# Learned estimates of DFT results for real and hypothetical materials

When CuAg(101) [P4/mmm] is calculated with ML-BEEF-vdW, on RPBE's structures, the S adsorption energy (BEEF-vdW) is -0.90 eV. When the Hf5Si3/3C-SiC(100) contact is calculated with ML-r2SCAN, the specific interface energy γi is 1.95 J/m^2. When La3Co3Al [Cmcm] is calculated with ML-r2SCAN, the free-carrier plasma frequency is 2.19 eV. We ran an ML model of a dielectric-dependent hybrid with spin–orbit coupling on BaHf0.25Ti0.75O3/LaScO3 on AgTaO3(001) (remark: this method failed a lab check) and found that its hole barrier from BaHf0.25Ti0.75O3 into LaScO3 is -0.06 eV.